* Zr5Ru4Pt in P4/mmm, no. 123: ML-r2SCAN volume-normalised absorption cross-section of a small spherical particle in water over 400–700 nm 12 μm²/μm³
* C5H8O3 in P-3m1: ML-r2SCAN+rVV10 shifted to the HSE06 gap νd 76
* Al2HfSe5 in P63mc, no. 186: ML-r2SCAN+rVV10 shifted to the HSE06 gap static electronic birefringence 0.17
* K5In(CTe3)Se3 in P-1: ML-r2SCAN valence-band separation Ev1 − Ev2 0.02 eV
* Rb4PdSi2O7 in P-1, no. 2: ML-r2SCAN+rVV10 estimated direct-gap volume deformation potential aV -1.4 eV
* SnMnPt2Pd2 in P-3m1, no. 164: ML-r2SCAN universal anisotropy index (5G_V/GR + KV/KR − 6) 2.0
* Y3ScP8Rh32 in P2, no. 3: ML-r2SCAN volume-normalised absorption cross-section of a small spherical particle in water over 400–700 nm 13 μm²/μm³
* Ga2Te2Se in Imm2, no. 44: ML-r2SCAN+rVV10 and r2SCAN m* (hole polaron) 0.5 m_0
* MgSr3O4 in Cm, no. 8: ML-r2SCAN maximum shear piezoelectric coefficient d 23 pC/N
* orthorhombic Ta3N5(001)/rhombohedral AlF3(11-20): ML-r2SCAN+rVV10 with HSE06 band edges electron barrier from AlF3 into Ta3N5 -2.6 eV
* SrBr2 in Pnma, no. 62: ML-r2SCAN+rVV10 estimated direct-gap volume deformation potential aV -1.6 eV
* Ir3Si5 in P21/c, no. 14: ML-r2SCAN mean-field ordering temperature 101 K
* CaReH9 in P63/mmc, no. 194: ML-r2SCAN SOC-corrected formation energy -0.3 eV atom⁻¹
* Sr2Au2Ga in Immm: ML-r2SCAN SOC-corrected formation energy -0.7 eV atom⁻¹
* Mg2PtP in P63/mmc: ML-r2SCAN single-crystal elastic constant C44 40 GPa
* Sr2MgPt4Si3 in P-4m2, no. 115: ML-r2SCAN imaginary dielectric function ε2 (interband only) at 1 eV 30